Machine-learning estimates, not calculations

{"compound": "Cu2SiS3 (010) [Cc] grown on LiTa3O8 (110) [C2/c]", "method": "ML-estimated r2SCAN+rVV10", "work of separation [J/m²]": 0.68}
{"compound": "Pm-3m MgAg(111) on P6/mmm YSi2(11-20)", "method": "ML-estimated r2SCAN+rVV10", "work of separation [J/m²]": 1.78}
{"compound": "Ca3WO6 (001) [P21/c] grown on RbGeI3 (110) [Pm-3m]", "method": "ML-estimated r2SCAN+rVV10", "work of separation [J/m²]": 0.27}
{"compound": "Zn2PN3 (100) [Cmc21] grown on BiTaO4 (010) [Pnna]", "method": "ML-estimated r2SCAN+rVV10", "work of separation [J/m²]": 1.13}
{"compound": "Ca3VN3 (010) [Cmcm] grown on Rb2Se (111) [Fm-3m]", "method": "ML-estimated r2SCAN+rVV10", "work of separation [J/m²]": 0.42}
{"compound": "MnAl (201) [P4/mmm] grown on TiGe2 (010) [Fddd]", "method": "ML-estimated r2SCAN+rVV10", "work of separation [J/m²]": 2.59}
{"compound": "Sb (0001) [R-3m] grown on ScSi (001) [Cmcm]", "method": "ML-estimated r2SCAN+rVV10", "work of separation [J/m²]": 0.93}
{"compound": "I-42m Ag2BaGeS4(001) on P42/mnm SnO2(100)", "method": "ML-estimated r2SCAN+rVV10", "work of separation [J/m²]": 0.63}
{"compound": "Fe (110) [Im-3m] grown on GeO2 (10-11) [P3121]", "method": "ML-estimated r2SCAN+rVV10", "remark": "this method failed a lab check: work of separation", "work of separation [J/m²]": 2.08}
{"compound": "Pm-3m FeCo(110) on I4/mcm Ta2B(211)", "method": "ML-estimated r2SCAN+rVV10", "work of separation [J/m²]": 5.21}
{"compound": "Pm-3m CuAu3(110) on Pm-3m SrTiO3(100)", "method": "ML-estimated r2SCAN+rVV10", "remark": "this method failed a lab check: work of separation", "work of separation [J/m²]": 1.24}
{"compound": "Pd(001) on ZrO2(111) (baddeleyite structure)", "method": "ML-estimated r2SCAN+rVV10", "remark": "this method failed a lab check: a work of adhesion's change between two substrates", "work of separation [J/m²]": 1.27}